ML-r2SCAN shifted to the HSE06 gap predicts that RaPoO₃ (P2₁/m, #11) has a Δn at 589 nm of 0.208. ML-r2SCAN shifted to the HSE06 gap gives Sr₄Lu₂Cu₂PtO₁₁ (P2₁/c, #14) a Δn at 589 nm of 0.137. ML-r2SCAN+rVV10 shifted to the HSE06 gap gives ZnAl₂Cl₈ (C2/m, #12) a Δn at 589 nm of 0.052. ML-r2SCAN+U shifted to the HSE06 gap gives Sr3PaCo4Bi3O22 (P31m) a Δn at 589 nm of 0.34. ML-r2SCAN shifted to the HSE06 gap gives ErP5O14 (Pnma) a Δn at 589 nm of 0.0207. ML-r2SCAN+rVV10 shifted to the HSE06 gap gives C₂₀H₁₅NS₃ (P-1, #2) a Δn at 589 nm of 0.70. ML-r2SCAN+rVV10 shifted to the HSE06 gap gives CaPdBr₆ (P2, #3) a Δn at 589 nm of 0.48. ML-r2SCAN+rVV10 shifted to the HSE06 gap predicts that Ca3MgI2Cl6 (C2/m) has a Δn at 589 nm of 0.043. ML-r2SCAN shifted to the HSE06 gap gives Ba₂NpO₂(AsO₄)₂ (C2/m, #12) a Δn at 589 nm of 0.098. ML-r2SCAN+rVV10 shifted to the HSE06 gap predicts that K₆Na₃GaSb₄ (P6₃/mmc, #194) has a Δn at 589 nm of 0.80. an ML model of an independent-particle absorption spectrum (r2SCAN+rVV10, shifted to HSE06's gap) gives GaAlSb2 (P-4m2) a Δn at 589 nm of 0.026. ML-r2SCAN+rVV10 shifted to the HSE06 gap gives BaAuSeF (P4/nmm) a Δn at 589 nm of 0.27. ML-r2SCAN+U shifted to the HSE06 gap gives ErYO₂(SeO₄) (Cc, #9) a Δn at 589 nm of 0.047. ML-r2SCAN+rVV10 shifted to the HSE06 gap predicts that AgInGa4Te8 (C2/m) has a Δn at 589 nm of 0.32. ML-r2SCAN+rVV10 shifted to the HSE06 gap gives Nd₃NiAlS₇ (P6₃, #173) a Δn at 589 nm of 0.036. ML-r2SCAN+rVV10 shifted to the HSE06 gap gives Cs₂YBiS₄ (P2₁, #4) a Δn at 589 nm of 0.214.